{"compound": "La2HgZrO6", "space_group": "R-3m, No. 166", "method": "ML-HSE06 hybrid DFT", "predicted bandgap [eV]": 3.54}
{"compound": "Ge10H18AuClCuAs4O4", "space_group": "C2221, No. 20", "method": "ML-HSE06 hybrid DFT", "predicted bandgap [eV]": 1.72}
{"compound": "Na2TeF7", "space_group": "C2/c, No. 15", "method": "ML-HSE06 hybrid DFT", "predicted bandgap [eV]": 1.47}
{"compound": "Pm2Nd2In2TeS", "space_group": "P-3m1, No. 164", "method": "ML-HSE06 hybrid DFT", "remark": "4f levels left out", "predicted bandgap [eV]": 0.00}
{"compound": "GaIrGe", "space_group": "Pnma, No. 62", "method": "ML-HSE06 hybrid DFT", "predicted bandgap [eV]": 0.00}
{"compound": "RbZnGaAs2", "space_group": "Pnma, No. 62", "method": "ML-HSE06+D3", "predicted bandgap [eV]": 0.80}
{"compound": "BaEr4Si5O17", "space_group": "P21/m, No. 11", "method": "ML-HSE06 hybrid DFT", "remark": "4f levels left out", "predicted bandgap [eV]": 6.65}
{"compound": "Sr2UCl5", "space_group": "I4/mmm, No. 139", "method": "ML-HSE06 hybrid DFT", "predicted bandgap [eV]": 1.16}
{"compound": "Sr3GeSe4", "space_group": "I-43m, No. 217", "method": "ML-HSE06 hybrid DFT", "predicted bandgap [eV]": 2.79}
{"compound": "CsPrTeBr2", "space_group": "Pnma", "method": "ML-HSE06 hybrid DFT", "remark": "4f levels left out", "predicted bandgap [eV]": 2.59}
{"compound": "Sr2WN3", "space_group": "P-1", "method": "ML-HSE06 hybrid DFT", "predicted bandgap [eV]": 1.79}
{"compound": "Cu3Ce2PuSe6", "space_group": "P1, No. 1", "method": "ML-HSE06 hybrid DFT", "predicted bandgap [eV]": 1.98}